{"formula": "a-Ge14S46Te40", "xc": "ML-r2SCAN meta-GGA", "remark": "a learned potential made the glass", "static dielectric constant": 15.2}
{"formula": "a-Zr0.56Hf0.22Ge0.22O2", "xc": "ML-r2SCAN meta-GGA", "remark": "a learned potential made the glass", "static dielectric constant": 18.5}
{"formula": "a-Ge34S43Se17Si6", "xc": "ML-r2SCAN meta-GGA", "remark": "a learned potential made the glass", "static dielectric constant": 10.4}
{"formula": "a-Si0.62Al0.18B0.13La0.07O1.81", "xc": "ML-r2SCAN meta-GGA", "remark": "a learned potential made the glass", "static dielectric constant": 5.41}
{"formula": "a-Zn0.64Te0.32W0.04O1.4", "xc": "ML-r2SCAN meta-GGA", "remark": "a learned potential made the glass", "static dielectric constant": 15.5}
{"formula": "Bi71Ge14Sb4Sn11 amorphous alloy", "xc": "ML-r2SCAN meta-GGA", "remark": "a learned potential made the glass", "static dielectric constant": 35.0}
{"formula": "amorphous In60Sn29Zn11 oxide", "xc": "ML-r2SCAN meta-GGA", "remark": "a learned potential made the glass", "static dielectric constant": 15.7}
{"formula": "a-YSiOxNy (Y:Si = 53:47, O:N = 49:51)", "xc": "ML-r2SCAN meta-GGA", "remark": "a learned potential made the glass", "static dielectric constant": 15.1}
{"formula": "a-Al0.42La0.3Si0.2Zr0.08O1.64", "xc": "ML-r2SCAN meta-GGA", "remark": "a learned potential made the glass", "static dielectric constant": 13.3}
{"formula": "a-GeSiOxNy (Ge:Si = 52:48, O:N = 56:44)", "xc": "ML-r2SCAN meta-GGA", "remark": "a learned potential made the glass", "static dielectric constant": 7.6}
{"formula": "a-B0.59Ti0.22Nb0.19O1.8", "xc": "ML-r2SCAN meta-GGA", "remark": "a learned potential made the glass", "static dielectric constant": 10.1}
{"formula": "a-P9S16Se75", "xc": "ML-r2SCAN meta-GGA", "remark": "a learned potential made the glass", "static dielectric constant": 7.9}
{"formula": "a-Hf0.84Al0.16O1.92", "xc": "ML-r2SCAN meta-GGA", "remark": "a learned potential made the glass", "static dielectric constant": 17.7}
{"formula": "a-Ge21Sb17Se23Te39", "xc": "ML-r2SCAN meta-GGA", "remark": "a learned potential made the glass", "static dielectric constant": 26.2}
{"formula": "a-Ga37H30N33 (density 2.571 g/cm³)", "xc": "ML-r2SCAN meta-GGA", "remark": "a learned potential made the glass", "static dielectric constant": 10.3}
{"formula": "amorphous As23Ge4In7Se66", "xc": "ML-r2SCAN meta-GGA", "remark": "a learned potential made the glass", "static dielectric constant": 12.1}
{"formula": "amorphous Ge15Te40Se45", "xc": "ML-r2SCAN meta-GGA", "remark": "a learned potential made the glass", "static dielectric constant": 16.5}
{"formula": "a-AlSiNbNaOxNy (Al:Si:Nb:Na = 45:45:6:4, O:N = 74:26)", "xc": "ML-r2SCAN meta-GGA", "remark": "a learned potential made the glass", "static dielectric constant": 7.8}
{"formula": "a-Si0.45La0.43Ca0.12O1.665", "xc": "ML-r2SCAN meta-GGA", "remark": "a learned potential made the glass", "static dielectric constant": 13.9}
{"formula": "a-Nb0.58Si0.42O2.29", "xc": "ML-r2SCAN meta-GGA", "remark": "a learned potential made the glass", "static dielectric constant": 11.1}
{"formula": "amorphous Al58Si31N11 oxynitride with 68% N", "xc": "ML-r2SCAN meta-GGA", "remark": "a learned potential made the glass", "static dielectric constant": 10.1}
{"formula": "amorphous Si68B32 oxynitride with 34% N", "xc": "ML-r2SCAN meta-GGA", "remark": "a learned potential made the glass", "static dielectric constant": 4.76}
{"formula": "a-La0.69Si0.22B0.09O1.61", "xc": "ML-r2SCAN meta-GGA", "remark": "a learned potential made the glass", "static dielectric constant": 19.2}
{"formula": "amorphous In69Sc31 oxide", "xc": "ML-r2SCAN meta-GGA", "remark": "a learned potential made the glass", "static dielectric constant": 17.3}